64SiO2–36ZnO glass (mol%) was studied in ML-r2SCAN+rVV10 (remark: a learned potential made the glass), where its energy of formation ΔE_f equals -2.6 eV/atom.
Within ML-r2SCAN+rVV10, Ge8Sb9Se72S11 glass (remark: a learned potential made the glass) is found to have an energy of formation ΔE_f of 0.0 eV/atom.
amorphous Ni64Ga36 oxide was studied in ML-r2SCAN+rVV10 (remark: a learned potential made the glass), where its energy of formation ΔE_f equals -1.7 eV/atom.
Within ML-r2SCAN+rVV10, C52H30Si18 glass (mass density 2.279 g cm⁻³) (remark: a learned potential made the glass) is found to have an energy of formation ΔE_f of 0.2 eV/atom.
amorphous Zn62Sn21Si17 oxide was studied in ML-r2SCAN+rVV10 (remark: a learned potential made the glass), where its energy of formation ΔE_f equals -1.9 eV/atom.
Within ML-r2SCAN+rVV10, amorphous Si89Ta11 oxynitride with 35% N (remark: a learned potential made the glass) is found to have an energy of formation ΔE_f of -2.2 eV/atom.
42.9La2O3–35.7HfO2–14.3TeO2–7.1PbO glass (mol%) was studied in ML-r2SCAN+rVV10 (remark: a learned potential made the glass), where its energy of formation ΔE_f equals -3.4 eV/atom.
Fe80W8B6Ta6 glass was studied in ML-r²SCAN (remark: a learned potential made the glass), where its energy of formation ΔE_f equals 0.2 eV/atom.
91B2O3–6Al2O3–3P2O5 glass (mol%) was studied in ML-r2SCAN+rVV10 (remark: a learned potential made the glass), where its energy of formation ΔE_f equals -2.6 eV/atom.
62.6SiO2–34.9GeO2–2.6P2O5 glass (mol%) was studied in ML-r2SCAN+rVV10 (remark: a learned potential made the glass), where its energy of formation ΔE_f equals -2.5 eV/atom.
Within ML-r2SCAN+rVV10, Ga31Ge4Te40Se25 glass (remark: a learned potential made the glass) is found to have an energy of formation ΔE_f of -0.3 eV/atom.
Co73B16C7Zr4 glass was studied in ML-r²SCAN (remark: a learned potential made the glass), where its energy of formation ΔE_f equals 0.1 eV/atom.
amorphous P48Si28Zn24 oxide was studied in ML-r2SCAN+rVV10 (remark: a learned potential made the glass), where its energy of formation ΔE_f equals -2.4 eV/atom.
Within ML-r2SCAN+rVV10, 44.9Ta2O5–46.4ZrO2–8.7HfO2 glass (mol%) (remark: a learned potential made the glass) is found to have an energy of formation ΔE_f of -3.3 eV/atom.
amorphous Mo56Al44 oxide was studied in ML-r2SCAN+rVV10 (remark: a learned potential made the glass), where its energy of formation ΔE_f equals -2.6 eV/atom.
Sb19S43Te18Se20 glass was studied in ML-r2SCAN+rVV10 (remark: a learned potential made the glass), where its energy of formation ΔE_f equals 0.0 eV/atom.
amorphous P50Ca50 was studied in ML-r²SCAN (remark: a learned potential made the glass), where its energy of formation ΔE_f equals -1.0 eV/atom.
Within ML-r2SCAN+rVV10, amorphous In66Si20Sn14 oxide (remark: a learned potential made the glass) is found to have an energy of formation ΔE_f of -2.0 eV/atom.
Within ML-r2SCAN+rVV10, Sb31As12Te57 glass (remark: a learned potential made the glass) is found to have an energy of formation ΔE_f of 0.0 eV/atom.
Within ML-r²SCAN, amorphous P66La34 (remark: a learned potential made the glass) is found to have an energy of formation ΔE_f of -1.1 eV/atom.
Ge5Te78Se17 glass was studied in ML-r2SCAN+rVV10 (remark: a learned potential made the glass), where its energy of formation ΔE_f equals 0.1 eV/atom.
45HfO2–29SrO–26TeO2 glass (mol%) was studied in ML-r2SCAN+rVV10 (remark: a learned potential made the glass), where its energy of formation ΔE_f equals -2.9 eV/atom.
50.8SiO2–41.1ZnO–3.8Al2O3–4.3Ga2O3 glass (mol%) was studied in ML-r2SCAN+rVV10 (remark: a learned potential made the glass), where its energy of formation ΔE_f equals -2.5 eV/atom.
Ge32S53Se15 glass was studied in ML-r2SCAN+rVV10 (remark: a learned potential made the glass), where its energy of formation ΔE_f equals -0.2 eV/atom.